| Compound | Functional | Remark | E_c − E_F at the interface [eV] |
|---|---|---|---|
| 1L PbI2/Nb2CS2 | ML-r2SCAN+rVV10 with HSE06 band edges | this method failed a lab check | 1.57 |
| monolayer h-BN on Ir(100) | ML-r2SCAN+rVV10 with HSE06 band edges | this method failed a lab check | 3.79 |